Surrogate-model predictions for possibly hypothetical materials (not calculations)

ML-r2SCAN meta-GGA gives the interface between ZrAg and SiGe(001) a γ_int of -0.69 J m-2.
ML-r2SCAN meta-GGA predicts that the interface between Ag and AlN(000-1) has a γ_int of 2.18 J m-2.
ML-r2SCAN meta-GGA predicts that the interface between Au3Cu and AlP(110) has a γ_int of 0.72 J m-2.
ML-r2SCAN meta-GGA predicts that the interface between ZrGa and β-Ga2O3(001) has a γ_int of -0.73 J m-2.
ML-r2SCAN meta-GGA gives YIn3 on ZnSe(110) a γ_int of -0.30 J m-2.
ML-r2SCAN meta-GGA gives the interface between TiGe2 and InAlP2(110) a γ_int of 0.91 J m-2.
ML-r2SCAN meta-GGA predicts that ScAl3 on BeTe(001) has a γ_int of 0.47 J m-2.
ML-r2SCAN meta-GGA predicts that the interface between ErSi and InP(001) has a γ_int of -0.39 J m-2.
ML-r2SCAN meta-GGA predicts that the interface between NiSi and SiGe(110) has a γ_int of 1.36 J m-2.
ML-r2SCAN meta-GGA predicts that the interface between HfRh and Si(110), with P segregation has a γ_int of 0.03 J m-2.
ML-r2SCAN meta-GGA predicts that the interface between PdSn and SiGe(001) has a γ_int of 0.76 J m-2.
ML-r2SCAN meta-GGA predicts that the interface between Sc5Pb3 and H-terminated diamond(001) has a γ_int of 1.10 J m-2.
ML-r2SCAN meta-GGA predicts that the interface between Hf2Cu and AlN(000-1) has a γ_int of 1.57 J m-2.
ML-r2SCAN meta-GGA gives VRh3 on CdSe(0001) a γ_int of 0.95 J m-2.
ML-r2SCAN meta-GGA gives the interface between VNi2Ga and Ga2AsSb(001) a γ_int of 0.71 J m-2.
ML-r2SCAN meta-GGA predicts that the interface between ScNi and GaP(110) has a γ_int of -0.93 J m-2.